Machine-learning estimates, not calculations

Q: What does ML-r2SCAN+rVV10 give for hexagonal Ru (10-10) deposited on rhombohedral InF3 (10-14) (remark: this method failed a lab check: work of separation)?
A: The interfacial work of separation is 1.47 J m⁻².

Q: What does ML-r2SCAN+rVV10 give for rhombohedral As (0001) deposited on cubic C (111) (remark: this method failed a lab check: work of separation)?
A: The interfacial work of separation is 2.45 J m⁻².